Machine-learning estimates, not calculations

Crystal, Case, Method, Remark, Result
bixbyite In2O3, substitutional P on the O site with substitutional Zr on the In site as its nearest neighbour, ML-HSE06, -, binding energy (positive if they attract) (P_O(+1) + Zr_In(+1) → P_O–Zr_In(+2)) -0.3 eV
cubic diamond (C), P_C-K_i pair, ML-estimated HSE06, shallow levels aren't counted, E(+1/0) − E_VBM 4.3 eV